Task: estimate the ML-r2SCAN+D3 result for amorphous Sb16Ga11S73 (remark: a learned potential made the glass).
Answer: estimated gap without tail states 1.39 eV

Q: What does ML-r2SCAN meta-GGA give for Mg₀.₃₈Si₀.₃₁Al₀.₃₁O₁.₄₇ glass (remark: a learned potential made the glass)?
A: The estimated gap with tail states is 4.14 eV.

Task: estimate the ML-HSE06 hybrid DFT result for Ti₀.₃₅Si₀.₃₅Y₀.₃O₁.₈₅ glass (remark: a learned potential made the glass).
Answer: estimated gap with tail states 4.53 eV

Q: What does ML-r2SCAN+D3 give for S₀.₇₅As₀.₁₅Si₀.₁ glass (remark: a learned potential made the glass)?
A: The estimated gap without tail states is 2.40 eV.

Task: estimate the ML-HSE06 hybrid DFT result for Bi₀.₄₃Si₀.₃₁Sc₀.₁₆Al₀.₁O₁.₆₆ glass (remark: a learned potential made the glass).
Answer: estimated gap with tail states 4.00 eV

Q: What does ML-HSE06 hybrid DFT give for Ge₀.₄₂Se₀.₃₄As₀.₁₄Si₀.₁ glass (remark: a learned potential made the glass)?
A: The estimated gap without tail states is 1.68 eV.

Q: What does ML-r2SCAN meta-GGA give for aluminum tantalum oxynitride glass (Al₀.₇₈Ta₀.₂₂O₁.₃₃₈N₀.₂₅₅) (remark: a learned potential made the glass)?
A: The estimated gap with tail states is 3.14 eV.

Q: What does ML-HSE06 hybrid DFT give for Si₀.₄₈Al₀.₄₅La₀.₀₇O₁.₇₄ glass (remark: a learned potential made the glass)?
A: The estimated gap with tail states is 5.60 eV.